Compound	Symmetry	Method	Remark	Predicted Eg [eV]
Pd₂AsTe₄	No. 189	ML-r2SCAN+rVV10	-	0.00
H16C9I3N6O	P-1	ML-r2SCAN+rVV10	-	0.90
Sn₄PaDy₄K₃O₁₆	No. 1	ML-r2SCAN meta-GGA	4f levels left out	2.29
ordered LaGa₁.₅In₁.₅	No. 6	ML-r2SCAN meta-GGA	-	0.00
HfTi₃O	No. 63	ML-r2SCAN+rVV10	-	0.00
Fe₆Ba₄O₁₃	No. 45	ML-r2SCAN+U	-	1.92
Pt4Cu3Zn	I4/mmm	ML-r2SCAN meta-GGA	-	0.00
Ni5Zn4S9	Cmc21	ML-r2SCAN meta-GGA	-	0.12